1. BaCuSn2 (space group Cmmm): ML-DFT (r2SCAN) intensity reflection coefficient at 650 nm 49.6 %
2. Zr7Co2NiPd (space group Pnnm): ML-DFT (r2SCAN) spin polarization of the current 3 %
3. KTlSc2S4 (space group P-6m2): ML-DFT (r2SCAN) hole density-of-states effective mass 0.90 mₑ
4. Ge5PSe4 (space group I4/m, no. 87): ML-r²SCAN+rVV10 D(EF) 0.297 per eV per atom
5. NiIrGe2 (space group P21): ML-hybrid DFT (HSE06) bandgap calculated with spin–orbit coupling (SOC) 0.03 eV
6. AuAlSi2 (space group C2/m, no. 12): ML-DFT (r2SCAN) product of electrical resistivity ρ and carrier mean free path λ 25.5 ×10⁻¹⁶ Ω m²
7. Mn7Cu9Re6O38 (space group P-42m, no. 111): ML-r²SCAN+U+rVV10 E(next same-spin CB) − E(lowest CB) 0.03 eV
8. Cr3Sn2Sb (space group P63/mmc): ML-r²SCAN+rVV10 crystallographic density Dx 7.11 g/cm³
9. Sr2LiAsS4 (space group P2/m, no. 10): ML-r²SCAN shifted to the HSE06 gap + SOC Δn(λ → ∞) 0.228
10. La3(UO6)(BO3) (space group P63, no. 173): ML-r²SCAN shifted to the HSE06 gap estimated onset–gap separation (E_onset − E_gap) 0.217 eV
11. Pt4CuB5 (space group P4/mmm, no. 123): ML-DFT (r2SCAN) stiffness coefficient c12 145 GPa
12. Ca2ScGaS5 (space group Cmc21): ML-r²SCAN + SOC r2SCAN gap with SOC 2.24 eV